compound  space group  method  work function [eV]
Ru3As2(10-12) slab  P6_3/mmc, no. 194  ML-DFT (r2SCAN)  4.73
Nb5Ag3(112) slab  P4/mmm, no. 123  ML-DFT (r2SCAN)  3.98
Ti3Ga(221) slab  Pm-3n, no. 223  ML-DFT-PBEsol  3.78
VRu3Ir3(11-20) slab  P6_3/m, no. 176  ML-DFT (r2SCAN)  4.61